Estimated by a model fitted to DFT

1. cubic Laves phase YPt2(111)/β-MoTe2(001) stack: ML-r²SCAN+rVV10 work of separation 1.58 J/m²